ReSbOF10 (space group C2/c, monoclinic); ML-r2SCAN+rVV10, without spin-orbit coupling, over all directions; electron effective mass m*: 32 m0
Rb4KPu3O12 (space group I4/m, tetragonal); ML-r2SCAN+U; electron effective mass m*: 3.7 m0
K2Zn3S4 (space group P2/c, monoclinic); ML-r2SCAN+rVV10; electron effective mass m*: 0.28 m0
Na4RaSb2 (space group R-3m); ML-r2SCAN+rVV10; electron effective mass m*: 0.184 m0
C12H17FN2O3 (space group P-1, triclinic); ML-r2SCAN+rVV10; electron effective mass m*: 8.1 m0
CuIn5Te8 (space group P-4, tetragonal); ML-r2SCAN+rVV10; electron effective mass m*: 0.133 m0
PbSnF6 (space group R-3); ML-DFT-r2SCAN; electron effective mass m*: 0.77 m0
SrBS2 (space group C2/m, monoclinic); ML-r2SCAN+rVV10; electron effective mass m*: 0.65 m0
CuSnSbO6 (space group P21/c, monoclinic); ML-r2SCAN+U; electron effective mass m*: 4.9 m0
Ba2SrNiNb2O9 (space group P-3m1, trigonal); ML-DFT-r2SCAN; electron effective mass m*: 1.35 m0
FeSeO3 (space group Pnma, orthorhombic); ML-r2SCAN+U; electron effective mass m*: 3.8 m0
BaSrIn2Ag2I12 (space group Cm, monoclinic); ML-r2SCAN+rVV10; electron effective mass m*: 0.60 m0
CsGdTeSe (space group P63mc, hexagonal); ML-r2SCAN+rVV10; electron effective mass m*: 0.60 m0
NaBe2(RhO3)F2 (space group C2, monoclinic); ML-DFT-r2SCAN; electron effective mass m*: 2.27 m0
CdZn2O3 (space group Cmc21, orthorhombic); ML-r2SCAN, without spin-orbit coupling, over all directions; electron effective mass m*: 0.160 m0
C5H4Br2S4 (space group P21/c, monoclinic); ML-r2SCAN+rVV10; electron effective mass m*: 3.8 m0